Estimated by a model fitted to DFT

Formula; Symmetry; System; Method; Remark; Result
C-type Sc2O3; -; Sc vacancy defect adjacent to a La atom occupying a Sc lattice site; surrogate HSE; shallow levels aren't counted; transition level above valence band (0/-1) 1.83 eV
zinc-blende SiGe; -; O atom occupying a Si lattice site adjacent to an As atom occupying a Si lattice site, atomically ordered alloy; ML-HSE; -; binding energy (positive if they attract) (As_Si(+1) + O_Si(-1) → As_Si–O_Si(0)) 0.61 eV
zinc-blende InP; F-43m; Ta on In's site next to Zn on In's site; estimated HSE; -; binding energy (positive if they attract) (Fermi level at mid-gap) 0.59 eV
Al2O3; R-3c; interstitial W diffusion, corundum, q=+3; ML-r²SCAN; -; migration barrier 3.56 eV
α-quartz SiO2; P3221; S atom occupying an O lattice site adjacent to a Be atom occupying a Si lattice site; estimated HSE; -; binding energy (positive if they attract) (Be_Si(0) + S_O(0) → Be_Si–S_O(0)) 4.26 eV
h-BN; -; interstitial vanadium atom adjacent to an interstitial Cu atom; ML-estimated HSE; shallow levels aren't counted; transition level below conduction band (+1/0) 1.7 eV
HfO2; Pca21; W on Hf's site next to interstitial vanadium (V, which isn't a vacancy); ML-estimated HSE; shallow levels aren't counted; transition level above valence band (+5/+4) 2.25 eV
ZrO2; P21/c; diffusion of the Fe_Zr-Vac_Zr complex, monoclinic, q=-5; estimated HSE; -; migration barrier 2.28 eV
Si2N2O; Cmc21; W atom occupying a Si lattice site adjacent to an Al atom occupying a Si lattice site; surrogate HSE; shallow levels aren't counted; transition level above valence band (-1/-2) 5.96 eV
beta-SiC; -; S atom occupying a Si lattice site adjacent to a Ge atom occupying a Si lattice site; estimated HSE; -; binding energy (positive if they attract) (between neutral defects) -0.04 eV
zinc-blende GaAs; F-43m; Ga vacancy defect adjacent to a Mn atom occupying a Ga lattice site; surrogate HSE; -; binding energy (positive if they attract) (between neutral defects) 0.38 eV
Cu2O; Pn-3m; interstitial Ba diffusion, cuprite, q=+2; ML-r²SCAN; -; migration barrier 0.8 eV
GaP; F-43m; interstitial Co diffusion, zinc-blende, q=+1; ML-predicted r²SCAN; -; migration barrier 0.7 eV
β-Si3N4; P63/m; interstitial C atom adjacent to a S atom occupying a N lattice site; estimated HSE; shallow levels aren't counted; transition level above valence band (+1/0) 2.54 eV
2H-AlN; -; Zn atom occupying an Al lattice site adjacent to a Sn atom occupying an Al lattice site; ML-estimated HSE; -; binding energy (positive if they attract) (Fermi level at the conduction band's bottom) -0.31 eV
monoclinic Ga2O3; -; O vacancy defect adjacent to a Mo atom occupying a Ga lattice site; estimated HSE; -; binding energy (positive if they attract) (Fermi level at mid-gap) -0.64 eV
diamond cubic Si; Fd-3m; native Si interstitial adjacent to an interstitial F atom; surrogate HSE; -; binding energy (positive if they attract) (between neutral defects) 2.1 eV
argutite (GeO2); -; interstitial Mn atom adjacent to a Cu atom occupying a Ge lattice site; ML-estimated HSE; -; binding energy (positive if they attract) (Cu_Ge(-2) + Mn_i(+2) → Cu_Ge–Mn_i(0)) 3.53 eV
LaAlO3; R-3c; B migration by the interstitial mechanism, rhombohedral, charge -1; ML-predicted HSE; -; migration barrier 1.92 eV
hexagonal La2O3; P-3m1; Fe on La's site next to N on O's site; surrogate HSE; -; binding energy (positive if they attract) (Fe_La(0) + N_O(+4) → Fe_La–N_O(+4)) 1.37 eV
HfSiO4; I41/amd; As on Hf's site next to Sc on Si's site; estimated HSE; -; binding energy (positive if they attract) (As_Hf(+1) + Sc_Si(0) → As_Hf–Sc_Si(+1)) 0.88 eV
cubic In2O3; -; Se atom occupying an O lattice site adjacent to a C atom occupying an O lattice site; ML-estimated HSE; shallow levels aren't counted; transition level above valence band (+8/+6) 0.03 eV
rutile SnO2; -; interstitial F atom adjacent to a Si atom occupying a Sn lattice site; ML-estimated HSE; -; binding energy (positive if they attract) (Si_Sn(0) + F_i(-1) → Si_Sn–F_i(-1)) 0.21 eV
W; Im-3m; diffusion of the Mn_W-Vac_W complex, bcc; ML-estimated r²SCAN; -; migration barrier 1.97 eV
BAs; F-43m; Bi migration by the interstitial mechanism, zinc-blende, charge 0; surrogate HSE; -; migration barrier 1.92 eV
α-Ge; -; interstitial Co atom adjacent to substitutional B; surrogate HSE; -; binding energy (positive if they attract) (between neutral defects) 1.14 eV
ZnTe; F-43m; Ru migration by the interstitial mechanism, zinc-blende, charge +1; ML-predicted r²SCAN; -; migration barrier 0.76 eV
HfZrO4; Pc; native O interstitial adjacent to an O antisite on the Zr site, atomically ordered alloy; surrogate HSE; shallow levels aren't counted; transition level below conduction band (-6/-7) 0.11 eV
α-SnO; -; K atom occupying a Sn lattice site adjacent to a Cu atom occupying a Sn lattice site; ML-predicted HSE; -; binding energy (positive if they attract) (Cu_Sn(0) + K_Sn(-1) → Cu_Sn–K_Sn(-1)) 0.36 eV
CdTe; F-43m; interstitial Pd diffusion, zinc-blende, q=+2; ML-predicted r²SCAN; -; migration barrier 0.59 eV
C; Fd-3m; interstitial Cu atom adjacent to substitutional As; ML-estimated HSE; -; binding energy (positive if they attract) (As_C(+1) + Cu_i(-1) → As_C–Cu_i(0)) 2.1 eV
AlAs; F-43m; He migration by the interstitial mechanism, zinc-blende, charge 0; ML-estimated HSE; -; migration barrier 0.87 eV